Estimated by a model fitted to DFT

3C-SiC, Ga in place of one C atom next to an O atom occupying a C site | ML-predicted HSE06 | neutral complex dissociation energy: 2.21 eV
wurtzite AlN, Mg_Al substitution paired with manganese on the aluminum site | ML-predicted HSE06 (remark: shallow levels aren't counted) | 0/-1 transition level relative to the CBM (downward): 3.76 eV
rhombohedral LaAlO3, complex of an extra Mn atom between lattice sites and the Ge-on-Al substitution at nearest-neighbour separation | ML-estimated HSE06 | binding energy when E_F lies at mid-gap: -0.11 eV
monoclinic HfO2 (space group P21/c), complex of a calcium atom occupying a hafnium site and rhenium at a hafnium site | ML-estimated HSE06 | energy released by the reaction Ca_Hf(-2) + Re_Hf(-2) → Ca_Hf–Re_Hf(-4): -0.8 eV
zinc-blende ZnSe, vacancy-mediated Ta_Zn (V_Zn partner) with charge +1 | surrogate r2SCAN | rate-limiting migration barrier: 1.77 eV
α-quartz SiO2 (space group P3221), interstitial O with interstitial N as its nearest neighbour | estimated HSE06 | fixed-charge binding energy for N_i(0) + O_i(0) → N_i–O_i(0): 2.68 eV
C (space group Fd-3m), Bi on C's site next to O on C's site | surrogate HSE06 | binding energy (Fermi level at the conduction band's bottom): 4.45 eV
wurtzite BeO, N on O's site next to Si on Be's site | ML-HSE06 (remark: shallow levels aren't counted) | -1/-3 level, VBM-referenced: 8.92 eV
monoclinic ZrO2 (space group P21/c), one Cu atom in place of a host Zr atom directly beside a single Al atom replacing Zr | ML-predicted HSE06 | binding energy evaluated at the conduction band's bottom: -0.03 eV
bulk hexagonal BN, Ba_B substitutional defect with Li substituting for B as its nearest neighbour | ML-predicted HSE06 (remark: shallow levels aren't counted) | transition level for +1/0 relative to the VBM: 1.69 eV
hexagonal GaN, Ba on Ga's site next to C on N's site | estimated HSE06 (remark: shallow levels aren't counted) | transition level for +4/+2 relative to the VBM: 0.54 eV
c-Si, Sn at a site normally held by Si next to substitutional F on the Si site | ML-estimated HSE06 | binding energy (positive if they attract) (between neutral defects): 0.89 eV
cubic GaP, nearest-neighbour pair of one C atom in place of a host P atom and Cd substituting for Ga | ML-HSE06 | binding energy (positive if they attract) (C_P(-1) + Cd_Ga(-1) + h⁺ → C_P–Cd_Ga(-1)): 0 eV
α-Al2O3, complex of Ge on the Al sublattice and one As atom in place of a host O atom at nearest-neighbour separation | ML-estimated HSE06 | binding energy (positive if they attract) (between neutral defects): 3.91 eV
cubic Y2O3 (space group Ia-3), B substituting for Y in the first coordination shell of one I atom in place of a host O atom | estimated HSE06 | energy lowering upon pairing, B_Y(0) + I_O(-1) → B_Y–I_O(-1): 2.27 eV
TaN (space group P-6m2), Ta-site Fe with an adjacent Ta vacancy, WC-type | estimated r2SCAN | migration barrier: 3 eV
rutile GeO2 (space group P42/mnm), Y at a site normally held by Ge directly beside C on the Ge sublattice | surrogate HSE06 | stabilization energy of the pair in C_Ge(0) + Y_Ge(0) → C_Ge–Y_Ge(0): 1.28 eV
BAs, 0 state of vacancy-assisted Mo on B sites (with V_B), zinc-blende | surrogate r2SCAN | energy barrier for diffusion (excluding formation): 3.92 eV
beta-Si3N4, I on N's site next to Mn on Si's site | ML-estimated HSE06 | binding energy (attraction positive) for I_N(+2) + Mn_Si(-1) → I_N–Mn_Si(+1): 2.35 eV
cubic GaAs, iron replacing a gallium atom next to silicon replacing a gallium atom | ML-predicted HSE06 (remark: shallow levels aren't counted) | distance of the +1/0 level below the conduction band: 1.16 eV
rutile TiO2, interstitial K next to interstitial N | ML-HSE06 | binding energy (positive if they attract) (K_i(+1) + N_i(+1) → K_i–N_i(+2)): 0.15 eV
zinc-blende InP, first-neighbour pair formed by P substituting for In and the Ti-on-In substitution | estimated HSE06 | complex binding energy for total charge +1: 0.37 eV
Hf0.5Zr0.5O2 in hafnia's polar orthorhombic form, with Hf and Zr in alternate (001) planes, boron replacing a zirconium atom next to carbon substituting for oxygen | estimated HSE06 | binding energy (positive if they attract) (between neutral defects): 4.35 eV
β-Ga2O3, Sc on the Ga sublattice directly beside the Mo_Ga substitutional defect | ML-predicted HSE06 (remark: shallow levels aren't counted) | transition level below conduction band (+2/+1): 2.14 eV
A-type La2O3, complex of a N_O substitution and sulfur at an oxygen site | surrogate HSE06 | neutral binding energy: 0.32 eV
zinc-blende SiGe, complex of Be substituting for Si and one Sb atom in place of a host Si atom at nearest-neighbour separation, an ordered alloy | ML-estimated HSE06 | binding energy associated with Be_Si(-2) + Sb_Si(+1) → Be_Si–Sb_Si(-1): 0.61 eV
wurtzite ZnO (space group P63mc), Ag_Zn-Cu_Zn pair | ML-HSE06 | association energy for Ag_Zn(-1) + Cu_Zn(0) → Ag_Zn–Cu_Zn(-1): 0.19 eV